Estimates only: a machine-learned model predicted what each named method would give, and no value below is a calculation or measurement. Some random noise has been added.

With ML-estimated HSE06, the pair stabilization energy (energy saved by combining two neutral defects into a neutral complex) for the Mn interstitial in the first coordination shell of substitutional As on the Ti site in anatase TiO2 is 0.7 eV.
If you need the pair binding energy (energy of the isolated neutral defects minus that of the neutral pair) for a defect pair in cubic BN with substitutional Se on the N site next to the O_i defect, ML-estimated HSE06 gives about 3.4 eV.
In ML-estimated HSE06, the neutral-pair binding energy associated with the Ga_Si substitutional defect paired with the Si monovacancy at nearest-neighbour distance in orthorhombic Si2N2O is 2.9 eV.
ML-estimated HSE06 puts the neutral-pair binding energy for the Si-on-S substitution and one Y atom in place of a host Mo atom in adjacent positions in the MoS2 (P63/mmc) lattice at 0.5 eV.
We report the ML-estimated HSE06 neutral complex binding energy for an interstitial Au atom in the first coordination shell of a single Zn interstitial in diamond as 3.65 eV.
The ML-estimated HSE06 functional places the binding energy (separated minus paired, all defects neutral) for Hf on the Ga sublattice paired with an extra Pd atom between lattice sites at nearest-neighbour distance in GaAs at about 0.82 eV.
The ML-estimated HSE06 functional places the neutral-pair binding energy for the Ru_i defect and the Mo_i defect on neighbouring sites in zinc-blende GaAs at 0.9 eV.
For Pd on the Ga sublattice immediately neighbouring the As vacancy in In0.5Ga0.5As, with In and Ga in alternate (001) planes (the real alloy is mostly random) (remark: all defects neutral), the pairwise binding energy expected from ML-estimated HSE06 is 0.93 eV.
In ML-estimated HSE06, the association energy (energy released on pairing, with all species neutral) associated with a single Be atom replacing Si next to the Ta-on-Si substitution in 3C-SiC is 2.6 eV.
The short answer is that the ML-estimated HSE06 pair binding energy (neutral charge states, negative if unbound) for Te at a site normally held by Sb and an extra W atom between lattice sites in adjacent positions in the zinc-blende GaSb lattice is 0.40 eV.
What does ML-estimated HSE06 give for the binding energy (neutral pair relative to its separate neutral parts, positive if bound) of one Na atom in an interstitial position as a nearest neighbour of the Si_O substitutional defect in SrTiO3 (I4/mcm)? 1.38 eV.
The neutral-state binding energy that ML-estimated HSE06 assigns to Y2O3 (Ia-3) containing substitutional Sr on the Y site and the Sc interstitial as nearest neighbours is 5.4 eV.
The binding energy (neutral pair relative to its separate neutral parts, positive if bound) for Sb occupying one O site and a vacancy left by a missing O atom side by side in Ga2O3 (C2/m), according to ML-estimated HSE06, is 1.3 eV.
In ML-estimated HSE06, the pairing energy (isolated neutral defects minus neutral pair, positive if bound) associated with the Mg-on-Hf substitution paired with Ni on the Hf sublattice at nearest-neighbour distance in hafnon, HfSiO4 is 1.25 eV.
In the ML-estimated HSE06 description of In0.5Ga0.5As, with In and Ga in alternate (001) planes (the real alloy is mostly random) with a vacancy left by a missing As atom sitting right next to substitutional Cu on the In site, the association energy (energy released on pairing, with all species neutral) is about 0.7 eV.
Based on ML-estimated HSE06, the pair binding strength (energy by which the neutral pair lies below its separate neutral constituents) for the nearest-neighbour configuration of an interstitial Na atom and an extra Ta atom between lattice sites in cubic BN is estimated at 3.8 eV.
Turning to a single Ca atom replacing Zn as a nearest neighbour of substitutional Si on the In site in InGaZnO4 (P2/m), the ML-estimated HSE06 pair stabilization energy (energy saved by combining two neutral defects into a neutral complex) amounts to 0.7 eV.
In this work, the neutral-pair binding energy (positive when the pair is more stable than its separate neutral parts) for the nearest-neighbour configuration of an interstitial Cr atom and Te at a site normally held by O in monoclinic ZrO2 at the ML-estimated HSE06 level is -0.03 eV.
